Machine-learning estimates for materials that may not exist

We ran ML-DFT (r2SCAN) on Ir3O (space group P63/mmc) and found that its bulk modulus is 300 GPa. We ran ML-r2SCAN with HSE06's shift on a-Ta0.41Y0.4Al0.19O1.91 (remark: a learned potential made the glass; this method failed a lab check) and found that its estimated Tauc gap is 5.02 eV. When monolayer WSSe (S side down) supported on Cu3Au(111) is calculated with ML-r2SCAN+rVV10, the unrelaxed work of separation is 0.72 J/m². We ran ML-DFT (r2SCAN) on Au9In3Mn8Nb3RuSn6 (space group R-3m) and found that its estimated band gap is 0.00 eV. We ran an ML model of a dielectric-dependent hybrid + spin-orbit coupling on the junction between β-AlGaO3 and β-Al0.5In0.25Ga1.25O3, pseudomorphic on β-Al0.25Ga1.75O3(001) (remark: this method failed a lab check) and found that its hole barrier from the first layer into the second is -0.18 eV. When the GeInPt4 (1 1 4) surface (space group Pnma) is calculated with ML-DFT (r2SCAN), the work function is 4.98 eV. We ran ML-r2SCAN+rVV10 with HSE06 band edges on F on Se's site in RbAgSe4 (space group P212121) (in the growth that favours it most) (remark: further charges may be stable) and found that its formation energy with Fermi level in mid gap is 1.39 eV. When a-As0.3Te0.18Se0.52 is calculated with ML-r2SCAN+rVV10 (remark: a learned potential made the glass), the Young's modulus is 15.5 GPa. When Ca5InPd2 (space group I4/mcm) is calculated with ML-DFT (r2SCAN), the formation energy is -0.58 eV per atom. We ran ML-BEEF-vdW, on RPBE's structures on the La3Pd2Sb4 (1 1 -1) surface (space group C2/m) and found that its adsorption energy of S by BEEF-vdW is -1.62 eV. We ran ML-DFT (r2SCAN) on the La3Sb2 (0 0 1) surface (space group C2/m) and found that its surface energy is 0.73 J/m². When LiGaGe2N4 (space group I-4) is calculated with ML-DFT (r2SCAN), the hole mass is 1.21 m_e. We ran ML-r2SCAN+rVV10 on a-Zr0.26Sb0.52S0.22 (remark: a learned potential made the glass) and found that its density is 5.71 g/cm³. We ran ML-hybrid DFT (HSE06) on the La2O7Si2 (2 1 0) surface (space group Pnma) (from the bulk band edges) and found that its ionization potential is 7.73 eV. When Cmcm V2B3(010) on P6/mmm SrPd5(10-10), fit 2 is calculated with ML-r2SCAN+rVV10 (remark: this method failed a lab check), the work of separation is 4.38 J/m². We ran ML-r2SCAN0 on C15H12N2O3 (space group P21) (remark: without LO-TO splitting) and found that its highest zone-center phonon frequency is 3293 cm⁻¹. When monolayer WSe2 supported on Ag(100) is calculated with ML-r2SCAN+rVV10 with HSE06 band edges (remark: this method failed a lab check), the electron barrier is 0.59 eV. When Cd(H2PO2)2 (space group C2/c) is calculated with ML-r2SCAN+rVV10, the estimated band gap is 5.27 eV. We ran ML-r2SCAN+rVV10 on monolayer MoTe2 supported on Nb2CS2 and found that its unrelaxed work of separation is 0.36 J/m². We ran ML-PBE0 on NiO3Ti (space group R-3) (remark: without LO-TO splitting) and found that its highest zone-center phonon frequency is 716 cm⁻¹. When cubic NdMg2(100) covered by tetragonal VNi3(001) is calculated with ML-r2SCAN+rVV10 (remark: this method failed a lab check), the work of separation is 3.15 J/m². We ran ML-DFT (r2SCAN) on HfO2 with a largely disordered Tl3Zr metal gate (remark: a learned potential made the glass) and found that its unrelaxed work of separation is 1.44 J/m². When Au4Pd7Zn2 (space group C2/m) is calculated with ML-DFT (r2SCAN), the shear modulus is 43.5 GPa. We ran ML-r2SCAN+rVV10 on amorphous Zn49Ga33Zr18 oxide (remark: a learned potential made the glass) and found that its Young's modulus is 103 GPa. We ran ML-r2SCAN+rVV10 on Cd2Ga2Te5 (space group C2) (at 300 kelvin) and found that its isotopically pure lattice thermal conductivity is 2.49 W/(m K). We ran ML-r2SCAN+rVV10 on cubic CaO(100) covered by rhombohedral KPrO2(10-14) (remark: this method failed a lab check) and found that its work of separation is 0.62 J/m². We ran ML-r2SCAN on a learned potential's paths on Cu migration by the interstitial mechanism in Th2MgCu2 (space group P4/mbm) (path: the easiest) and found that its migration barrier is 0.33 eV. When rhombohedral MgAl2Se4(0001)/hexagonal MgTe(10-10) is calculated with ML-r2SCAN+rVV10 with HSE06 band edges, the valence offset (film less substrate) is 0.39 eV. When Br9K3Rh2 (space group P63/mmc) (at 300 kelvin) is calculated with ML-r2SCAN+rVV10, the isotopically pure lattice thermal conductivity is 0.41 W/(m K). We ran ML-DFT (r2SCAN) on ZrO2 with a Hf3Bi metal gate, with 7 interfacial O atoms per nm² (remark: a learned potential made the glass; this method failed a lab check) and found that its effective work function is 3.58 eV. When B5InNb6Sc (space group P-6) is calculated with ML-r2SCAN+rVV10, the plasma frequency is 2.72 eV. When LaAlO3(10−10) covered by Pb(111) is calculated with ML-r2SCAN+rVV10 with HSE06 band edges, the electron barrier is 1.59 eV.